ML estimates (not simulated directly)

We ran ML-r²SCAN on the a-SiO₂/a-HfO₂ interface with Ta–Mo oxide interlayer (cation ratio 75:25) (remark: a learned potential made the glass; this method failed a lab check; the HfO2 is largely crystalline) and found that its threshold voltage shift ΔV_th is -0.286 V.